Estimated by a model fitted to DFT

Q: What does surrogate HSE06 give for Ta at a site normally held by Al directly beside a single Fe interstitial in alpha-Al2O3 in R-3c?
A: The binding energy associated with Ta_Al(+2) + Fe_i(+3) → Ta_Al–Fe_i(+5) is -2.1 eV.

Task: estimate the ML-estimated HSE06 result for a single C vacancy and the F interstitial side by side in 4H-SiC (remark: shallow levels aren't counted).
Answer: location of ε(+2/+1) above the valence band edge 0.5 eV

Task: estimate the ML-HSE06 result for Pd on Si's site next to Te on Si's site in silicon.
Answer: binding energy (positive if they attract) (between neutral defects) 1.65 eV

Task: estimate the ML-predicted HSE06 result for the In vacancy immediately neighbouring Re at a site normally held by Zn in InGaZnO4 in P2/m (an ordered alloy).
Answer: energy lowering upon pairing, Re_Zn(+3) + v_In(0) → Re_Zn–v_In(+3) 1.24 eV